# Learned estimates of DFT results for materials that may not exist (not first-principles results)

Sc(0001) on top of NiGe(011) (MnP type) was studied in ML-r²SCAN+rVV10 (remark: this method failed a lab check), where its interfacial work of separation equals 3.5 J m⁻².
Na(110) on top of RuB$_{2}$(110) (ruthenium diboride type) was studied in ML-r²SCAN+rVV10 (remark: this method failed a lab check), where its interfacial work of separation equals 1.8 J m⁻².
NiAl(110) on top of MoC(10$\bar{1}$0) (tungsten carbide type) was studied in ML-r²SCAN+rVV10 (remark: this method failed a lab check), where its interfacial work of separation equals 3.9 J m⁻².
Cr(110) on top of NiSi$_{2}$(110) (fluorite type) was studied in ML-r²SCAN+rVV10 (remark: this method failed a lab check), where its interfacial work of separation equals 3.9 J m⁻².
Within ML-r²SCAN+rVV10, Nb(110) on top of VN(001) (rock salt type) (remark: this method failed a lab check) is found to have an interfacial work of separation of 3.0 J m⁻².
Within ML-r²SCAN+rVV10, Pt(001) on top of MoO$_{2}$($\bar{1}$01) (tugarinovite type) (remark: this method failed a lab check) is found to have an interfacial work of separation of 1.6 J m⁻².
Au(111) on top of Sn-terminated Zr$_{2}$SnC(0001) (211 MAX type) was studied in ML-r²SCAN+rVV10 (remark: this method failed a lab check), where its interfacial work of separation equals 2.2 J m⁻².
Within ML-r²SCAN+rVV10, Na(110) on PdCoO2(01−12) (delafossite structure) (remark: this method failed a lab check) is found to have an interfacial work of separation of 1.8 J m⁻².
Within ML-r²SCAN+rVV10, Fe(110) on top of Li$_{2}$O(110) (antifluorite type) (remark: this method failed a lab check) is found to have an interfacial work of separation of 1.5 J m⁻².
Within ML-r²SCAN+rVV10, Mg(0001) on top of ReO$_{3}$(110) (rhenium trioxide type) (remark: this method failed a lab check) is found to have an interfacial work of separation of 2.9 J m⁻².
Mo(110) on top of C-terminated W$_{2}$C(110) (ζ-Fe2N type) was studied in ML-r²SCAN+rVV10 (remark: this method failed a lab check), where its interfacial work of separation equals 4.4 J m⁻².
Co(0001) on top of Al-terminated Nb$_{2}$AlC(0001) (211 MAX type) was studied in ML-r²SCAN+rVV10 (remark: this method failed a lab check), where its interfacial work of separation equals 4.1 J m⁻².